formula  space group  system  method  remark  result
LaSc3Bi8Br4O16  C2  -  ML-r²SCAN  -  mh* 2.48 m_e
BL NiBr2  -  -  ML-r2SCAN+rVV10  this method failed a lab check  work of separation 0.220 J/m^2
HfFe4Al8  I4/mmm  -  ML-r²SCAN  -  ωp 3.76 eV
Y5Sn3 on CdSe(10-10)  -  -  ML-r2SCAN with HSE06 band edges  this method failed a lab check  n-type SBH -0.38 eV
SrSb2B4O12  C2/c  (001)-oriented surface, from the bulk band edges  ML-HSE06  -  E_vac − E_VBM 7.89 eV
ordered inverse spinel Zn2TiO4  -  H_i, at the chemical potential limit most favorable to the defect  ML-r2SCAN with HSE06 band edges  further charges may be stable  midgap formation energy 0.44 eV
SnCl4  P2/c  -  ML-HSE06  -  ion-clamped dielectric constant 2.84
TlHg3Br7  C2/m  -  ML-r2SCAN+rVV10  -  electron band mass 0.62 m_e
orthorhombic Sr2In2O5(100)/trigonal SnS2(0001) junction  -  -  ML-r2SCAN+rVV10 with HSE06 band edges  -  Ev(Sr2In2O5) - Ev(SnS2) 1.46 eV
Na2YbNb2O7  Imm2  (121)-oriented surface  ML-r²SCAN  -  E_surf 0.95 J/m^2
Rb3Ga4Cu2Mo2Cl25  P6_3/mmc  -  ML-HSE06  -  ion-clamped dielectric constant 2.89
BeZnTe2  I-42d  at 300 K  ML-r2SCAN+rVV10  -  κL (isotopically pure) 20.0 W m-1 K-1